Machine-learning estimates, not calculations

When a nearest-neighbor pair of a F_i interstitial and substitutional rhenium on the tungsten sublattice in bulk 2H-WS2 is calculated with surrogate HSE06, the binding energy (positive if they attract) (Fermi level at mid-gap) is 0.4 eV.
When Mn on Y's site next to Zn on Y's site in cubic Y2O3 (Ia-3) is calculated with ML-HSE06, the binding energy (positive if they attract) (between neutral defects) is 1.36 eV.
When an Ag atom occupying a Si site next to substitutional N on the O sublattice in hafnon (HfSiO4) is calculated with ML-estimated HSE06 (remark: shallow levels aren't counted), the +4/+2 thermodynamic level below the CBM is 5.96 eV.
When the first-neighbour pair formed by the V_La defect and the Li_Al substitutional defect in rhombohedral LaAlO3 (R-3c) is calculated with surrogate HSE06, the complex binding energy, Li_Al(0) + v_La(-2) → Li_Al–v_La(-2) is 1.04 eV.
When the Be_Al-W_Al complex in wurtzite AlN (P63mc) is calculated with ML-HSE06, the association energy for Be_Al(-1) + W_Al(+1) → Be_Al–W_Al(0) is 0.63 eV.
When mobile interstitial Br with charge +1 in AlAs (F-43m) (zinc-blende) is calculated with ML-r2SCAN, the long-range migration barrier is 1.28 eV.
We ran estimated r2SCAN on the Ga interstitial [+1] in ZnSe (F-43m) (zinc-blende) and found that its migration barrier is 0.91 eV.
When the Ba_Al-Nb_Al pair in θ-Al2O3 is calculated with ML-HSE06, the binding energy of the pair in charge state -1 is 0.28 eV.
When the Ti_Ga-Li_i complex in β-Ga2O3 is calculated with ML-predicted HSE06 (remark: shallow levels aren't counted), the distance of the +2/+1 level below the conduction band is 1.07 eV.
When the Cl_i-Li_i complex in diamond cubic Si is calculated with ML-HSE06, the binding energy (positive if they attract) (between neutral defects) is 0.68 eV.
We ran ML-HSE06 on Mo on the W sublattice paired with Cu substituting for W at nearest-neighbour distance in 2H-WSe2 (remark: shallow levels aren't counted) and found that its thermodynamic +1/0 level above the valence band is 0 eV.
We ran ML-predicted HSE06 on a V_N vacancy beside As in place of one Ga atom in wurtzite GaN and found that its binding energy (positive if they attract) (As_Ga(0) + v_N(+1) → As_Ga–v_N(+1)) is 1.6 eV.
We ran ML-HSE06 on Ar in interstitial configuration in the 0 charge state in wurtzite ZnO and found that its migration barrier is 0.73 eV.
We ran ML-HSE06 on Mg substituting for Si next to a Si interstitial in 4H-SiC and found that its energy lowering upon pairing, Mg_Si(-2) + Si_i(0) → Mg_Si–Si_i(-2) is 1.14 eV.
We ran ML-predicted HSE06 on a complex of F substituting for O and an extra, interstitial Li atom in monoclinic HfO2 (P21/c) and found that its fixed-charge binding energy for F_O(+1) + Li_i(+1) → F_O–Li_i(+2) is -0.19 eV.
We ran estimated HSE06 on the nearest-neighbour pair of one Be atom in place of a host Zn atom and the H interstitial in zinc-blende ZnTe and found that its pair binding energy at total charge +1 is 0.33 eV.
When Cl on Te's site next to Ti on Cd's site in sphalerite-type CdTe is calculated with surrogate HSE06, the energy lowering upon pairing, Cl_Te(+1) + Ti_Cd(0) → Cl_Te–Ti_Cd(+1) is 0.42 eV.
When Cd on Ga's site next to Ta on Ga's site in zinc-blende GaP (F-43m) is calculated with ML-predicted HSE06, the binding energy evaluated at the conduction band's bottom is 0.1 eV.
When the Y_Sn substitutional defect next to S at a site normally held by O in rutile SnO2 (P42/mnm) is calculated with ML-predicted HSE06 (remark: shallow levels aren't counted), the position of the +5/+3 level above the VBM is 1.07 eV.
We ran ML-r2SCAN on interstitially diffusing Ba in the +2 charge state in crystalline InGaZnO4, with Ga and Zn ordered in rows and found that its migration energy is 1.36 eV.
When one Cr atom in an interstitial position directly beside one Al atom in place of a host In atom in bixbyite In2O3 is calculated with estimated HSE06, the pair binding energy (Al_In(0) + Cr_i(+3) → Al_In–Cr_i(+3)) is 0.58 eV.
We ran estimated HSE06 on Ta on the Sr sublattice directly beside the Zr-on-Sr substitution in tetragonal SrTiO3 (I4/mcm) and found that its energy gain upon Ta_Sr(+1) + Zr_Sr(0) → Ta_Sr–Zr_Sr(+1) is 0.08 eV.
When Pd on N moving with a neighbouring V_N in rock-salt TiN is calculated with ML-r2SCAN, the migration energy is 3.29 eV.
When As on In's site next to interstitial Ni in zinc-blende InP is calculated with ML-estimated HSE06 (remark: shallow levels aren't counted), the +1/0 level, VBM-referenced is 0.71 eV.